Estimated by a model fitted to DFT

NiSi (001) on top of BeF2 (10-10) / ML-estimated r2SCAN+rVV10 (remark: this method failed a lab check: work of separation) / work per unit area to separate the interface into two free surfaces 0.56 J/m^2
VB2 (10-11) on top of TbHg (111) / ML-estimated r2SCAN+rVV10 / work per unit area to separate the interface into two free surfaces 2.74 J/m^2
P6/mmm LaZn5(11-21) on I4/m Nb4N5(001) / ML-estimated r2SCAN+rVV10 / work per unit area to separate the interface into two free surfaces 2.15 J/m^2
Na (100) on top of Ti3InN (111) / ML-estimated r2SCAN+rVV10 / work per unit area to separate the interface into two free surfaces 1.07 J/m^2